Formula & Space group & Case & Method & Remark & Result \\
\hline
(Mg,Te)Ox-inserted amorphous SiO2/HfO2 (inserted cations: 75% Mg, 25% Te) & - & - & ML-r2SCAN meta-GGA & a learned potential made the glass; this method failed a lab check; the HfO2 is largely crystalline & ΔVt -0.400 V \\
amorphous Si0.49Ta0.48Ca0.03O2.21 & - & - & ML-r2SCAN+rVV10 & a learned potential made the glass & density 4.88 g cm⁻³ \\
interface between B2Hf2O7 and 4H-SiC & - & - & ML-r2SCAN with hybrid band edges & a learned potential made the glass; this method failed a lab check & conduction band offset (insulator minus the semiconductor) 1.59 eV \\
tetragonal Cu2CdNiTe4(001) surface & I-42m & - & ML-r2SCAN meta-GGA & - & S adsorption energy (r2SCAN) 0.47 eV \\
orthorhombic Ca2TaO3N & Cmc2_1 & - & ML-r2SCAN meta-GGA & without LO-TO splitting & highest phonon wavenumber at q = 0 (without LO–TO splitting) 896 1/cm \\
Sr2HgO2Cl2 & C2/m & - & ML-r2SCAN meta-GGA & - & me* 0.57 m₀ \\
Ag8Ni2O & C2/m & - & ML-r2SCAN meta-GGA & - & predicted band gap 0.00 eV \\
triclinic Sr5Mo2N7 & P-1 & Sb-for-N substitution (Sb_N), in the growth environment that most promotes this defect & ML-r2SCAN with HSE06 band edges & further charges may be stable & defect formation energy E^f for a mid-gap Fermi level 2.21 eV \\
tetragonal Li2BaSnS4 & I-42m & - & ML-HSE06 hybrid DFT & - & high-frequency dielectric constant 4.49 \\
rhombohedral Y2Al6Ge6Pd7Au2(10-14) surface & R-3m & - & ML-r2SCAN meta-GGA & - & work function Φ 4.30 eV \\
amorphous SiO2/HfO2 with a mixed-oxide dipole layer (50% Dy, 50% Ti, 3.6×10¹⁴ cations/cm²) & - & - & ML-r2SCAN meta-GGA & a learned potential made the glass; this method failed a lab check; the HfO2 is largely crystalline & ΔVt -0.193 V \\
cubic Ba2InVO6 & Fm-3m & - & ML-r2SCAN meta-GGA & - & me* 3.3 m₀ \\
orthorhombic Y3CuPt2ZnSn2 & Amm2 & - & ML-r2SCAN meta-GGA & - & plasma energy 3.54 eV \\
tetragonal CaCu2Au4 & I4/mmm & - & ML-r2SCAN meta-GGA & - & plasma energy 5.39 eV \\
monoclinic Ba3CdPb12O32 & C2/m & - & ML-r2SCAN+U & - & bulk elastic modulus 86 GPa \\
monoclinic K2As3Se8O & P2_1/c & - & ML-r2SCAN+rVV10 & - & r2SCAN-BTE orientationally averaged lattice thermal conductivity at 300 K in the isotopically pure limit 0.34 W/(m K) \\